Formula & Space group & Theory & Result \\
\hline
monoclinic AgGaSn & Cm & ML-r²SCAN & interband contribution to ε2 at 3 eV 10 \\
(10-10) hexagonal ScZrAu2Ga2 surface & P-6m2 & ML-r²SCAN & directionally averaged tensile surface stress 1.9 N/m \\